Formula  Space group  Case  Functional  Heat capacity at constant volume (C$_{v}$) [MJ/(m³ K)]
BaMg$_{2}$SiO$_{5}$  I4/mcm, tetragonal  evaluated at temperature T = 300 K  ML-r2SCAN  2.56
RuP$_{2}$O$_{7}$  P2$_{1}$, monoclinic  evaluated at temperature T = 300 K  ML-r2SCAN+U  2.05